Rough figures, taken from calculations and perturbed at random

approximate HSE06 gives the first-neighbour pair formed by the Cu_i defect and a single Ba atom replacing Hf in monoclinic HfO2 in P21/c an energy released by the reaction Ba_Hf(-2) + Cu_i(+2) → Ba_Hf–Cu_i(0) of 1.41 eV.